Values estimated by a neural network (not simulated directly)

Calculations on NaN2(Ir2O7)2 (P-1) with ML-r2SCAN yield an E_form of -0.71 eV per atom. With ML-r2SCAN, we obtain for Mn2Tb4Si3Ge3 (P4mm) an E_form of -0.75 eV per atom. With ML-r2SCAN, we obtain for Tc3Sc2Ge (P63/mmc) an E_form of -0.48 eV per atom. With ML-HSE06+D3, we obtain for La2CBr2 (R-3m) an E_form of -1.46 eV per atom. Calculations on Cs6H10Br2N4 (P21/c) with ML-r²SCAN+rVV10 yield an E_form of -0.76 eV per atom. With ML-r²SCAN+rVV10, we obtain for ScCs2Br5 (I4mm) an E_form of -2.06 eV per atom. Calculations on RbCrW2O8 (P-3m1) with ML-r²SCAN+U yield an E_form of -2.29 eV per atom. With ML-PBEsol, we obtain for Pd6NiV2 (Fmmm) an E_form of -0.21 eV per atom. Calculations on Bi5Ca2K3O15 (R-3m) with ML-r²SCAN+rVV10 yield an E_form of -1.62 eV per atom. Calculations on Ga2CoIrSr (P4/nmm) with ML-r2SCAN yield an E_form of -0.40 eV per atom. With ML-r2SCAN, we obtain for TaInNi9O4 (P42/mnm) an E_form of -0.76 eV per atom. Calculations on YbSr2SbO6 (P21/c) with ML-r2SCAN yield an E_form of -2.85 eV per atom.